Ag alloyed with Ga (T = 750 K) by ML-DFT-r2SCAN → GB segregation free energy -0.19 eV
Co alloyed with Sn (T = 800 K) by ML-DFT-r2SCAN → GB segregation free energy -0.64 eV
Pt alloyed with Tl (T = 550 K) by ML-DFT-r2SCAN → GB segregation free energy -0.46 eV
Pt alloyed with Bi (T = 900 K) by ML-DFT-r2SCAN → GB segregation free energy -0.66 eV
Co alloyed with Ge (T = 550 K) by ML-DFT-r2SCAN → GB segregation free energy -0.33 eV
Pt alloyed with Pb (T = 750 K) by ML-DFT-r2SCAN → GB segregation free energy -0.55 eV
Y in Mo at 700 K by ML-DFT-r2SCAN → GB segregation free energy -1.43 eV
Al alloyed with Rh (T = 450 K) by ML-DFT-r2SCAN → GB segregation free energy -0.52 eV
Al alloyed with Sc (T = 500 K) by ML-DFT-r2SCAN → GB segregation free energy -0.38 eV
Rh alloyed with Zn (T = 800 K) by ML-DFT-r2SCAN → GB segregation free energy -0.24 eV
Ca in Ni at 900 K by ML-DFT-r2SCAN → GB segregation free energy -1.58 eV
Tc in Cu at 700 K by ML-DFT-r2SCAN → GB segregation free energy -0.30 eV
Pt alloyed with Li (T = 600 K) by ML-DFT-r2SCAN → GB segregation free energy 0.02 eV
Tc-doped hcp-Co at 450 K by ML-DFT-r2SCAN → GB segregation free energy -0.22 eV
Au alloyed with Na (T = 550 K) by ML-DFT-r2SCAN → GB segregation free energy -0.24 eV
Cu alloyed with Y (T = 650 K) by ML-DFT-r2SCAN → GB segregation free energy -1.43 eV
W alloyed with S (T = 900 K) by ML-DFT-r2SCAN → GB segregation free energy -2.87 eV
Pd alloyed with La (T = 900 K) by ML-DFT-r2SCAN → GB segregation free energy -0.88 eV
Cu alloyed with Mg (T = 600 K) by ML-DFT-r2SCAN → GB segregation free energy -0.46 eV
Cu alloyed with Re (T = 600 K) by ML-DFT-r2SCAN → GB segregation free energy -0.26 eV
Cu alloyed with Ga (T = 650 K) by ML-DFT-r2SCAN → GB segregation free energy -0.23 eV
Pt alloyed with Co (T = 800 K) by ML-DFT-r2SCAN → GB segregation free energy 0.05 eV
Ti alloyed with Ta (T = 450 K) by ML-DFT-r2SCAN → GB segregation free energy -0.21 eV
Ti alloyed with Sr (T = 400 K) by ML-DFT-r2SCAN → GB segregation free energy -0.53 eV